Surrogate-model predictions

Co2FeAl (110) covered by Nb3Al2C (110); ML-predicted r2SCAN+rVV10; work of separation: 3.56 J/m²
P63/m Nb3S4(10-10) on Fm-3m CoSi2(110); ML-predicted r2SCAN+rVV10; work of separation: 2.14 J/m²